These calculated values have been blurred a little, so none is exact.

As for the (Ge_Y–N_O) defect complex in bixbyite Y2O3, the ε(4+/3+) − Ev with approximate DFT (r2SCAN) comes out at 0.39 eV.
Q: What is the approximate hybrid DFT (HSE06) metastable Ec − ε(0/-) for C on Si's site next to interstitial H in α-quartz SiO2 (P3221)? A: about 3.0 eV.
The entry for the (Al_Si–S_O) defect complex in α-quartz SiO2 (#154) (remark: Al_Si–S_O(+3) may not be converged; S_O(+2) may not be converged; the host may rearrange around S_O(+2)) records the approximate hybrid DFT (HSE06) pairing energy (EF at the VBM, isolated defects minus complex) as about 4.12 eV.
Note that the approximate r2SCAN+rVV10 with HSE06 band edges valence band offset (HfO2 relative to BaSb2O6) for HfO2(010) [Pbca] deposited on BaSb2O6(10-11) [P-31m] is 0.4 eV.
The approximate DFT (r2SCAN) number for the ε(0/-) − Ev of the (C_Si–V_O) defect complex in quartz (SiO2) (#154) (remark: C_Si–v_O(0) may not be converged; C_Si–v_O(0) has rearranged away from the named sites) is about 5.88 eV.
Using approximate hybrid DFT (HSE06), we find that the migration barrier along [0 0 1] for diffusion of Hf-site Nb via Hf vacancies in polar orthorhombic HfO2 (-3 charge state) (remark: The r2SCAN search in the smaller supercell gave a path whose top lies 0.3 eV above this path's highest saddle in that same cell) is 2.54 eV.
For the pairing energy ((Mg_Hf–F_i)[3-] formed from Mg_Hf[2-] + F_i[-], isolated defects minus complex) for the (Mg_Hf–F_i) defect complex in monoclinic HfO2 (remark: Mg_Hf–F_i can rearrange into a lower defect; F_i can rearrange into a lower defect), the approximate PBE0 value is about 0.15 eV.
When a vacancy of Hf next to a vacancy of O in HfSiO4 (I41/amd) is treated with approximate hybrid DFT (HSE06), the metastable Ec − ε(-/2-) is 6.0 eV.
Method: approximate DFT (r2SCAN); property: metastable ε(+/0) − Ev; structure: the (F_N–P_N) defect complex in wurtzite GaN (#186); value: about 1.95 eV.
In the case of Ti3Nb on HfSiO4 (remark: a learned potential made the glass), the work per unit area to separate the interface without relaxation from approximate DFT (r2SCAN) is 2.70 J/m².
For a system consisting of BP(110) [F-43m] deposited on Cr2O3(10-11) [R-3c], the approximate r2SCAN+rVV10 with HSE06 band edges valence band offset (BP relative to Cr2O3) is about 2.52 eV.
If approximate hybrid DFT (HSE06) is used for the (N_O–H_i) defect complex in α-quartz GeO2, the resulting Ec − ε(2+/+) is about 5.02 eV.
